The Zn–V exchange defect in triclinic V4ZnNiO12 [P1] (charge: 0) was studied in ML-DFT-r2SCAN, where its energy to exchange two nearby atoms equals 2.08 eV.

La and Si on each other's sites in LaAl4Si3 [R-3] (charge: 0) was studied in ML-DFT-r2SCAN, where its energy to exchange two nearby atoms equals 3.72 eV.